Surrogate-model predictions for materials that may not exist.

When a (11-20)-oriented Bi1 Sb1 Sn2 surface (space group No. 187) is calculated with ML-r2SCAN, the sulfur adsorption energy calculated with the r²SCAN functional is -0.3 eV. We ran ML-r2SCAN+rVV10 on Ag1 Ba1 La1 S3 (space group No. 62) and found that its me* is 0.9 m₀. We ran ML-r2SCAN on a (0001)-oriented Os1 Re1 Sc1 surface (space group No. 155) and found that its WF is 3.0 eV. When the a-Y0.6Zr0.4O1.7/In2AsP interface is calculated with ML-r2SCAN with hybrid band edges (remark: a learned potential made the glass; this method failed a lab check), the ΔEc (insulator relative to the semiconductor) is 2.8 eV. We ran ML-r2SCAN on Dy2 I1 O13 Sb1 Sn3 (space group No. 11) and found that its mh* is 4 m₀. We ran ML-r2SCAN on a (1 0 1)-oriented Al2 Mn1 Ti4 Zn1 surface (space group No. 123) and found that its specific surface energy is 2.0 J/m². We ran ML-DD-RSH-CAM on N on Se's site in Cu2CdSnSe2S2 (space group C2) (remark: further charges may be stable) and found that its acceptor level (-1/0) above Ev is 0.8 eV. We ran ML-r2SCAN on In1 Nb2 Rh3 (space group No. 123) and found that its bulk modulus B is 208 GPa. When K6ZnO4 (space group P63mc) is calculated with ML-r2SCAN, quasi-harmonic to first order, the direction-averaged linear expansion coefficient αL(300 K) computed with the r2SCAN functional is 22 ×10⁻⁶ K⁻¹. We ran ML-r2SCAN with HSE06 band edges on La substituting for Sr (La_Sr) in Ba3 O7 Sr4 (space group No. 71) (under the most favorable growth conditions for the defect) (remark: further charges may be stable) and found that its defect formation energy E^f for a mid-gap Fermi level is -1.6 eV. When In2 O5 Sn2 (space group No. 11) is calculated with ML-GW (G0W0 from r2SCAN), the predicted bandgap energy is 2.0 eV. When In0.0625Ga0.9375As0.8125Sb0.1875/GaAs0.6875Sb0.3125 on In0.625Al0.375As(001) is calculated with ML-HSE06 + spin-orbit coupling (remark: this method failed a lab check), the CBO (second layer − the first layer) is 0.1 eV. We ran ML-r2SCAN on N4 Ti5 Zr1 (space group No. 12) and found that its bulk modulus B is 210 GPa. We ran ML-r2SCAN on NH4In4ICl4 (space group P21/m) and found that its r2SCAN-calculated ε_inf is 5.4. We ran ML-r2SCAN on the (10-17) surface of K3Pr6Sc3Sn4S23 (space group R-3m) and found that its specific surface energy is 0.4 J/m². We ran ML-r2SCAN on Au1 Bi1 Nb5 Rh6 Te3 (space group No. 2) and found that its unscreened plasma frequency is 2.1 eV. We ran ML-r2SCAN on a RuO2/GaSb(100) stack and found that its interfacial energy γ is -2.1 J/m². When the (121) surface of TiFeB4 (space group Pbam) is calculated with ML-r2SCAN, the specific surface energy is 2.4 J/m². We ran ML-r2SCAN+rVV10 with HSE06 band edges on a film of hexagonal GaS(0001) on orthorhombic Ag5SbS4(010) and found that its VBO (film − the substrate) is 0.2 eV. We ran ML-r2SCAN on amorphous Ti0.49Bi0.26Al0.25O1.745 (remark: a learned potential made the glass) and found that its static dielectric constant is 24. When Fm-3m Pt(110) on P-3m1 SrMg2As2(10-11) is calculated with ML-r2SCAN+rVV10 (remark: this method failed a lab check), the ideal work of separation (W_sep) is 2.5 J/m². We ran ML-r2SCAN+rVV10 on As1 Pb1 Rb1 (space group No. 186) and found that its me* is 0.25 m₀. When amorphous magnesium silicon oxynitride (Si/(Mg+Si) = 0.46, N/(N+O) = 0.22) is calculated with ML-r2SCAN+rVV10 (remark: a learned potential made the glass), the Young's modulus of elasticity is 125 GPa. We ran ML-r2SCAN+rVV10 on the (112) surface of KPb5GaO12 (space group C2/m) and found that its ionization energy is 6.9 eV. We ran ML-r2SCAN on amorphous Al0.51La0.32Mg0.17O1.415 (remark: a learned potential made the glass) and found that its formation energy is -3.3 eV per atom. When Hf2 Mg1 Se5 (space group No. 2) (300 K) is calculated with ML-r2SCAN, the monoisotopic lattice thermal conductivity is 2.3 W/(m·K). When the AlAs0.5P0.5–Al0.25Ga0.75As heterointerface (substrate: InP(110)) is calculated with ML-HSE06 + spin-orbit coupling (remark: this method failed a lab check), the VBO (first layer − the second layer) is -0.5 eV. When amorphous Ge0.46Si0.04Sb0.02Te0.13S0.35 is calculated with ML-HSE06 (remark: a learned potential made the glass), the predicted Eg (without band tails) is 1.7 eV. When a (0 1 0)-oriented B4 Mo2 Ta1 V1 surface (space group No. 38) is calculated with ML-r2SCAN, the WF is 4.3 eV. When a (02-21)-oriented Dy1 Li1 Se2 surface (space group No. 166) is calculated with ML-r2SCAN, the specific surface energy is 0.5 J/m². We ran ML-r2SCAN on Be4 K1 Mg2 P5 (space group No. 9) (temperature: 300) and found that its r2SCAN-BTE orientationally averaged lattice thermal conductivity at room temperature in the isotopically pure limit is 5 W/(m·K). When amorphous Si–C (87 at.% Si and 13 at.% C, ρ = 2.244 g/cm³) is calculated with ML-r2SCAN+rVV10 (remark: a learned potential made the glass), the formation energy is 0.3 eV per atom.